Machine-learning estimates for possibly hypothetical materials (not simulated directly)

Calculations on orthorhombic C11Br21AuCl4N2 (space group Cmc21) with ML-r2SCAN+rVV10 yield a predicted minimum direct band gap of 1.60 eV.